| Crystal | Symmetry | Case | Theory | Result |
|---|---|---|---|---|
| MnMgSrS3 | Cmce, #64 | evaluated at temperature T = 300 K | ML-r2SCAN meta-GGA | lattice thermal conductivity κl in the absence of isotopic disorder 1.47 W/mK |
| Ag7CdAl7Hf7S30 | P1, #1 | evaluated at temperature T = 300 K | ML-r2SCAN meta-GGA | lattice thermal conductivity κl in the absence of isotopic disorder 0.89 W/mK |
| IrTcSi3 | Pm, #6 | evaluated at temperature T = 300 K | ML-r2SCAN meta-GGA | lattice thermal conductivity κl in the absence of isotopic disorder 5.7 W/mK |
| CrCo3O4 | P-43m, #215 | evaluated at temperature T = 300 K | ML-r2SCAN meta-GGA | lattice thermal conductivity κl in the absence of isotopic disorder 20.5 W/mK |
| AgGeSbSe3 | P1, #1 | temperature: 300 | ML-r2SCAN meta-GGA | isotropic average of the lattice thermal conductivity tensor at 300 K without isotopic disorder (phonon Boltzmann equation, r2SCAN meta-GGA) 0.56 W/mK |
| ordered Hf1.5Ti1.5SiO8 | P-42_1m, #113 | evaluated at temperature T = 300 K | ML-r²SCAN+U | lattice thermal conductivity κl in the absence of isotopic disorder 4.1 W/mK |
| WPbPdSr2O9 | P2_1/m, #11 | evaluated at temperature T = 300 K | ML-r²SCAN+U+rVV10 | lattice thermal conductivity κl in the absence of isotopic disorder 4.0 W/mK |
| SnMg2AlTe4 | I-42m | - | ML-r²SCAN+rVV10 | isotropic average of the lattice thermal conductivity tensor at 300 K without isotopic disorder (phonon Boltzmann equation, r2SCAN meta-GGA) 2.20 W/mK |